Estimates, from a fitted model

The room-temperature ML-estimated ε_0 of Hg0.96Zn0.04H2 is 11.4.